Sc4Sn2Sb (P21/m, no. 11)
functional: ML-r2SCAN meta-GGA
cohesion energy: 4.38 eV per atom

ZrPSe (P21/c, no. 14)
functional: ML-r2SCAN meta-GGA
cohesion energy: 5.21 eV per atom

Lu2Si2O7 (P41212)
functional: ML-r2SCAN meta-GGA
cohesion energy: 6.95 eV per atom

Ba3SrPtO6 (R-3c, no. 167)
functional: ML-r2SCAN meta-GGA
cohesion energy: 5.25 eV per atom